Output of a DFT surrogate (not calculations)

According to ML-HSE06 hybrid DFT, Pa$_3$Li$_4$Si$_4$Se$_{17}$ (C2/m) has an estimated band gap of 1.32 eV.